Estimates, from a fitted model

For each compound: ML-estimated atomic volume [Å³]; ML-estimated thermal conductivity k [W/(m K)]; ML-estimated incompressibility [GPa]
Tl6Re, 26 7.6 43.3
HgNa2O10Re3S2, 15.6 1.88 46.7
ScV2BiO8, 13.2 2.05 108
Pd0.97Sn0.03Se2, 21 9.3 42.0
Cs4Pd2.94Zn0.06Cl10, 32 0.74 11.7
Hf3Pd5Si2, 16.1 6.9 166
NCs4RuS5O5Br, 26 0.87 18.6
KH4CN3, 9.8 1.84 24.2
NaDy2CuSe4, 24 1.37 52
V2Fe2Te3O13, 12.9 2.07 71
Sr5Ga3Si3H7, 18.1 2.31 43.5
KPr2IrO6, 14.4 2.16 101
NaCa5HfO11F, 13.5 1.59 92
NaRhO2F, 11.6 2.80 82
MgNiH3, 7.5 33.0 88
NdCoCu, 18.0 9.7 78
Ca2MnBr4H3C8O3, 17.5 1.75 24.1
LaAs3H8O7, 12.1 1.43 26.2
Ca2H2Se2O7, 13.2 2.03 46.6
Li3ZrP3NO9, 11.9 2.40 57
GaH5C2SeI3, 21 1.20 9.6
Si12Sb, 21 17.2 84
Tb11Sb18, 27 8.3 64
InPdOsF6, 14.4 3.30 55